Estimates, from a fitted model

For each compound: ML-estimated heat of formation [eV/atom]; ML-estimated total thermal conductivity [W m⁻¹ K⁻¹]
GdGeCl5 is -1.87, 0.82
Rb4Ca3F10 is -3.64, 2.33
Cl4Co is -0.67, 2.40
Pr2SSe2 (P-3m1) is -2.33, 1.78
LaNi is -0.27, 19.1
AlSiCl7 is -1.60, 1.18
YbIS (R-3m) is -1.93, 1.66
Cu3Te4 is -0.11, 8.4
Rb3VF6 is -3.16, 1.21
KBi(SO4)2 is -1.67, 1.50
CeHg3 is -0.44, 15.0
In31Pt20 is -0.56, 56
gadolinium monoxide (Fm-3m) is -3.13, 16.3
Zr3BaO is -1.28, 6.7
nickel trifluoride is -1.85, 4.45
ZrSi0.35Zn2.65 is -0.46, 19.3
Sm3Gd5O12 is -3.78, 2.50
Ir0.8Sn0.2O2 is -1.02, 39.3
K0.1Rb0.9F is -2.88, 1.34
TiFePt3 is -0.68, 5.7
SmO2 is -3.27, 4.98
Sc4Co is -0.23, 2.65
Y3P3N8 is -1.35, 8.0
Ge0.85Ni0.15O2 is -1.83, 7.2
Ag2P is 0.02, 12.8
Ga1.38Fe0.62O3 is -2.05, 7.8
Li5Tb2ScF14 is -3.83, 2.41
Ca2MnTeO6 is -2.44, 2.95
Be2Ge is -0.09, 41.6
Ce2CdN3 is -1.31, 5.7
CsRbO is -1.21, 1.03